Predictions of a model fitted to DFT for possibly hypothetical materials:

Q: What does ML-r2SCAN with HSE06 band edges give for the InP (001)/LaRh$_3$ interface (remark: this method failed a lab check)?
A: The electron barrier is 0.18 eV.

Task: estimate the ML-r2SCAN with HSE06 band edges result for the CdTe (001)/TaMoN interface (remark: this method failed a lab check).
Answer: electron barrier 0.38 eV

Q: What does ML-r2SCAN with HSE06 band edges give for the Ge (001)/Ti$_3$Sb interface (remark: this method failed a lab check)?
A: The electron barrier is 0.49 eV.

Q: What does ML-r2SCAN with HSE06 band edges give for the AlGaN$_2$ (0001)/Na interface (remark: this method failed a lab check)?
A: The electron barrier is 0.84 eV.

Task: estimate the ML-r2SCAN with HSE06 band edges result for the AlGaN$_2$ (000$\bar{1}$)/PtPb$_4$ interface (remark: this method failed a lab check).
Answer: electron barrier 2.88 eV

Q: What does ML-r2SCAN with HSE06 band edges give for the AlN (0001)/Cr$_3$Ga interface (remark: this method failed a lab check)?
A: The electron barrier is 2.31 eV.

Q: What does ML-r2SCAN with HSE06 band edges give for the α-Ga$_2$O$_3$ (0001)/La$_3$Sn$_7$ interface (remark: this method failed a lab check)?
A: The electron barrier is 0.55 eV.

Task: estimate the ML-r2SCAN with HSE06 band edges result for the β-Ga$_2$O$_3$ (100)/IrO$_2$ interface (remark: this method failed a lab check).
Answer: electron barrier 1.74 eV